Rough figures, taken from calculations and perturbed at random.

Within the approximate r2SCAN+rVV10 with HSE06 band edges approximation, the CBO (PtSTe relative to Mo0.25W0.75S2) for PtSTe on Mo0.25W0.75S2 takes the value about 0.06 eV.
Approximate r2SCAN with HSE06 band edges predicts the p-type Schottky barrier height for Ge(110) contacted by PdGe to be about 0.01 eV.
Within approximate HSE06 (Ansatz, on a learned potential's structure, coarse mesh), the average segregation energy per defect for a Σ = 5 (310) CSL boundary in Mo containing a monovacancy at the site of small atomic volume comes to -3.50 eV.
The approximate HSE CBO (Si relative to Si0.75Ge0.25) for the interface of Si on Si0.75Ge0.25(001) (remark: the alloy is an ordered stand-in) is 0.00 eV.
For C on N's site next to Cd on Ga's site in wurtzite GaN (P63mc) (remark: C_N–Cd_Ga(+4) may not be converged; the host may rearrange around C_N(+3)), the approximate HSE complex binding energy (Fermi level at the valence band maximum, isolated defects minus complex) is about 4.69 eV.
Question: For cubic ErAuSn(110) with an orthorhombic Sb2Se3(100) overlayer (remark: 4f levels left out), what is the VBO (Sb2Se3 relative to ErAuSn) in approximate r2SCAN+rVV10 with HSE06 band edges? Answer: -0.50 eV.
In this work, the p-type Schottky barrier height for ZrSi on Si(111), with segregated Be (remark: this method failed its lab check) at the approximate r2SCAN with HSE06 band edges level is 1.59 eV.
For the complex binding energy (neutral pair from neutral constituents, isolated defects minus complex) of a Ga-on-Ti substitution neighboring the O vacancy in rutile titanium dioxide (remark: sensitive to the host's soft mode), approximate HSE yields about 2.34 eV.
With exchange and correlation described by approximate HSE06 + SOC, the VBO (In0.8125Al0.1875As0.5Sb0.5 relative to In0.4375Al0.5625As0.125Sb0.875) for the In0.8125Al0.1875As0.5Sb0.5–In0.4375Al0.5625As0.125Sb0.875 heterointerface, coherently strained to (110)-oriented In0.125Al0.875Sb is -0.1 eV.
